A fitted model's guesses for materials that may not exist (not first-principles results).

a-SnO2–Ga2O3–ZnO (62.1 mol% SnO2, 24.2 mol% Ga2O3, 13.7 mol% ZnO)
functional: ML-r2SCAN+rVV10
remark: a learned potential made the glass
formation energy relative to the pure elements: -1.82 eV per atom

Ti3W3CSN4 [P63/mmc]
functional: ML-r2SCAN meta-GGA
modulus of elasticity in shear: 168 GPa